Estimated by a model fitted to DFT

## LaZn5(11-21) (P6/mmm)/HfH2(101) (I4/mmm)
surrogate r²SCAN+rVV10 results
work of separation (WoS): 2 J m-2

## ScGe2(010) (Cmcm)/PtSe2(0001) (P-3m1)
surrogate r²SCAN+rVV10 results
work of separation (WoS): 1.4 J m-2

## Im-3m Li(110) on I4/mcm Ta5Ge3(101)
surrogate r²SCAN+rVV10 results
work of separation (WoS): 2.1 J m-2

## Hf2S(0001) (P6_3/mmc)/CsS(010) (Immm)
surrogate r²SCAN+rVV10 results
remark: this method failed a lab check: work of separation
work of separation (WoS): 1.8 J m-2

## Fe4N(110) (Pm-3m)/Hf3Ge2(100) (P4/mbm)
surrogate r²SCAN+rVV10 results
work of separation (WoS): 4 J m-2

## CrO2(110) (P4_2/mnm)/ZnTe(110) (F-43m)
surrogate r²SCAN+rVV10 results
remark: this method failed a lab check: work of separation
work of separation (WoS): 1 J m-2

## Cu3NbSe4(100) (P-43m)/XeF2(101) (I4/mmm)
surrogate r²SCAN+rVV10 results
work of separation (WoS): 0.4 J m-2

## Y2C3(100) (I-43d)/Al2O3(100) (C2/m)
surrogate r²SCAN+rVV10 results
remark: this method failed a lab check: work of separation
work of separation (WoS): 1 J m-2